Machine-learning estimates, not calculations

Crystal  Functional  Remark  Work of separation [J m-2]
cubic Ra (110) on a tetragonal ZnF2 (100) substrate  ML-estimated r²SCAN+rVV10  this method failed a lab check: work of separation  1.57
Pm-3m PrCd(100) on Fm-3m HfB12(100)  ML-estimated r²SCAN+rVV10  -  3.85
orthorhombic BaPd (010) on an orthorhombic V2B3 (111) substrate  ML-estimated r²SCAN+rVV10  -  1.65
Ce(001) on MgF2(101) (rutile structure)  ML-estimated r²SCAN+rVV10  this method failed a lab check: a work of adhesion's change between two substrates  0.78